Estimates for ideal, clean interfaces

* Pm-3m NbO(100) on Fd-3m CoCr2O4(100): ML-r²SCAN+rVV10 (remark: this method failed a lab check: work of separation) work of separation 3.5 J/m²
* tetragonal FePd (001)/tetragonal Nb<sub>3</sub>Si<sub>2</sub> (111): ML-r²SCAN+rVV10 work of separation 4.62 J/m²
* cubic Cu<sub>3</sub>Au (111)/tetragonal CoPt (001): ML-r²SCAN+rVV10 work of separation 3.36 J/m²
* cubic SrMg (111)/cubic Na (100): ML-r²SCAN+rVV10 work of separation 0.73 J/m²
* tetragonal Ni<sub>3</sub>P (110)/tetragonal Sr<sub>2</sub>Nb<sub>5</sub>O<sub>9</sub> (001): ML-r²SCAN+rVV10 work of separation 1.48 J/m²
* Pnma FeB(110) on P4/mmm TiAlN2(110) [rock salt (100)]: ML-r²SCAN+rVV10 work of separation 2.04 J/m²
* Im-3m Mo(100) on P-421m BaTe3(100): ML-r²SCAN+rVV10 (remark: this method failed a lab check: work of separation) work of separation 2.92 J/m²
* Cmcm YGe3(001) on P-6m2 NbN(10-11): ML-r²SCAN+rVV10 work of separation 2.85 J/m²
* cubic VN (100)/hexagonal WC (10-11): ML-r²SCAN+rVV10 work of separation 3.55 J/m²
* cubic V<sub>3</sub>Si (110)/tetragonal Ti<sub>5</sub>Si<sub>4</sub> (101): ML-r²SCAN+rVV10 work of separation 4.67 J/m²
* rhombohedral CdCl<sub>2</sub> (0001)/tetragonal TeO<sub>2</sub> (110): ML-r²SCAN+rVV10 work of separation 0.2 J/m²
* cubic LaPb<sub>3</sub> (100)/hexagonal ZrTe (10-10): ML-r²SCAN+rVV10 work of separation 0.98 J/m²